Estimated by a model fitted to DFT

Task: estimate the ML-estimated r2SCAN+rVV10 result for I4/mcm CuAl2(211) on P21/m ZrTe3(001).
Answer: work of interfacial separation 0.85 J m-2

Task: estimate the ML-estimated r2SCAN+rVV10 result for cementite-type Cr3C(001) deposited on monoclinic BiVO4(110) (remark: this method failed a lab check: work of separation).
Answer: work of interfacial separation 2.06 J m-2

Task: estimate the ML-estimated r2SCAN+rVV10 result for cubic Si(100) deposited on cubic AlAs(110).
Answer: work of interfacial separation 1.57 J m-2

Task: estimate the ML-estimated r2SCAN+rVV10 result for P42/mnm RuO2(110) on Fm-3m ScB12(110).
Answer: work of interfacial separation 3.83 J m-2